| crystal | symmetry | functional | reflectivity at 650 nm [%] |
|---|---|---|---|
| PtSr2P2 | C2/m, no. 12 | ML-r²SCAN | 34 |